Q: What does ML-DFT-r2SCAN give for SmSCl in P4/nmm?
A: The bulk modulus B0 is 79 GPa.

Task: estimate the ML-DFT-r2SCAN result for Ga4Zr4O11 in P-1 (at 300 K).
Answer: lattice thermal conductivity without isotope scattering 3.5 W m-1 K-1

Q: What does ML-DFT-r2SCAN give for a-In₀.₆₄Hf₀.₃₆O₁.₆₈ (remark: a learned potential made the glass)?
A: The DC dielectric constant is 17.5.

Q: What does ML-HSE06 on a learned potential's paths give for barium vacancy hopping in Ba₅MgO₆ in C2/m, #12 (ion charge: 2, path: the easiest)?
A: The E_mig is 1.04 eV.

Q: What does an ML model of a learned potential give for a-Si₀.₆₄Mg₀.₂₂Sc₀.₁₄OxNy (N/(N+O) = 0.31)?
A: The density ρ is 2.84 g/cm3.

Task: estimate the ML-DFT-r2SCAN result for Fe₄₄Hf₁₆Mo₁₂W₂₈ metallic glass (remark: a learned potential made the glass).
Answer: energy of formation ΔEf 0.26 eV per atom

Q: What does ML-DFT-r2SCAN give for the (10-1) surface of LaMg₃N₃ in P2₁/m, #11?
A: The surface formation energy is 0.92 J/m².

Task: estimate the ML-HSE06 + SOC result for the InAs/In₀.₄₃₇₅Al₀.₃₇₅Ga₀.₁₈₇₅As₀.₇₅Sb₀.₂₅ heterojunction grown on In₀.₆₈₇₅Ga₀.₃₁₂₅As(001) (remark: this method failed a lab check).
Answer: VBM of InAs relative to In₀.₄₃₇₅Al₀.₃₇₅Ga₀.₁₈₇₅As₀.₇₅Sb₀.₂₅ 0.01 eV